Estimates for ideal, clean interfaces

1. KMgH₃(110) on BiAlO₃(11-20): ML-estimated r2SCAN+rVV10 W_sep 2.16 J m⁻²
2. PdSb₂(111) on Mg₄Ta₂O₉(0001): ML-estimated r2SCAN+rVV10 (remark: this method failed a lab check: work of separation) W_sep 0.86 J m⁻²
3. NbSi₂(10-10) on PdSi(111): ML-estimated r2SCAN+rVV10 W_sep 3.01 J m⁻²
4. Al(100) on IrGe(011): ML-estimated r2SCAN+rVV10 W_sep 2.5 J m⁻²
5. Mo(100) on CaWO₄(001): ML-estimated r2SCAN+rVV10 (remark: this method failed a lab check: work of separation) W_sep 1.76 J m⁻²
6. Pt₃Ge₂(100) on Ru₇B₃(10-10): ML-estimated r2SCAN+rVV10 W_sep 3.65 J m⁻²
7. InOF(011) on SrZrN₂(10-14): ML-estimated r2SCAN+rVV10 W_sep 1.54 J m⁻²
8. Ti₃InN(111) on PtSe₂(0001): ML-estimated r2SCAN+rVV10 W_sep 1.89 J m⁻²
9. Pt₃Sn(111) on a V-terminated V₂AlC(0001) substrate: ML-estimated r2SCAN+rVV10 (remark: this method has passed no lab check, and failed one on pairs that react) W_sep 4.92 J m⁻²
10. Ni(111) on NiGe(011) (MnP structure): ML-estimated r2SCAN+rVV10 (remark: this method has passed no lab check, and failed one on pairs that react) W_sep 3.11 J m⁻²
11. NbIr(110) on CoSi(100): ML-estimated r2SCAN+rVV10 W_sep 4.4 J m⁻²
12. In(101) on LiCoO₂(0001): ML-estimated r2SCAN+rVV10 (remark: this method failed a lab check: work of separation) W_sep 0.69 J m⁻²
13. P63/mmc V2AlC(0001) on Fd-3m HfMo2(111): ML-estimated r2SCAN+rVV10 W_sep 5.36 J m⁻²
14. MoP(10-11) on NaAlF₄(010): ML-estimated r2SCAN+rVV10 (remark: this method failed a lab check: work of separation) W_sep 0.35 J m⁻²
15. Ru(10-10) on Nb₂Se₉(001): ML-estimated r2SCAN+rVV10 (remark: this method failed a lab check: work of separation) W_sep 2.89 J m⁻²
16. Ti₄O₅(100) on Xe(100): ML-estimated r2SCAN+rVV10 (remark: this method failed a lab check: work of separation) W_sep 0.29 J m⁻²
17. Nb₅B₆(010) on AuSn(10-11): ML-estimated r2SCAN+rVV10 W_sep 3.25 J m⁻²
18. YB₆(110) on Cu₂SiS₃(010): ML-estimated r2SCAN+rVV10 (remark: this method failed a lab check: work of separation) W_sep 1.46 J m⁻²
19. Mo₃B₂(201) on ZnFe₂O₄(110): ML-estimated r2SCAN+rVV10 (remark: this method failed a lab check: work of separation) W_sep 2.54 J m⁻²
20. Pm-3n V3Sn(100) on R-3c GaF3(10-14): ML-estimated r2SCAN+rVV10 (remark: this method failed a lab check: work of separation) W_sep 1.83 J m⁻²
21. Pm-3m ThRh3(111) on P63/mmc Ta2AlC(0001): ML-estimated r2SCAN+rVV10 W_sep 4.91 J m⁻²
22. Ti₃Al(10-10) on NbPd₃(101): ML-estimated r2SCAN+rVV10 W_sep 5.02 J m⁻²
23. ScNi₂(110) on ZrW₂(110): ML-estimated r2SCAN+rVV10 W_sep 4.77 J m⁻²
24. InBi(001) on Cr₅B₃(001): ML-estimated r2SCAN+rVV10 W_sep 2.37 J m⁻²
25. InTe(110) on MgRh₂O₄(110): ML-estimated r2SCAN+rVV10 (remark: this method failed a lab check: work of separation) W_sep 2.35 J m⁻²
26. R-3 BiI3(0001) on P63mc ZnS(0001)A [4H polytype]: ML-estimated r2SCAN+rVV10 W_sep 0.56 J m⁻²
27. Pm-3m RuAl(110) on C2/m Zn2V2O7(110): ML-estimated r2SCAN+rVV10 (remark: this method failed a lab check: work of separation) W_sep 1.64 J m⁻²
28. TaSe₃(10-2) on β-Co(100): ML-estimated r2SCAN+rVV10 W_sep 2.08 J m⁻²
29. Nb₆C₅(110) on hexagonal YSi₂(11-20): ML-estimated r2SCAN+rVV10 W_sep 2.41 J m⁻²
30. I4/mmm WSi2(001) on Fm-3m Ir(100): ML-estimated r2SCAN+rVV10 W_sep 5.47 J m⁻²
31. Pm-3n Mo3Ga(110) on Cmcm Fe3Al2Si4(010): ML-estimated r2SCAN+rVV10 W_sep 4.73 J m⁻²
32. Cu₂ZnGeS₄(001) on Si(110): ML-estimated r2SCAN+rVV10 W_sep 0.95 J m⁻²